N4ScTi4 (20-1) (C2/m) by ML-r2SCAN -> workfunction 3.08 eV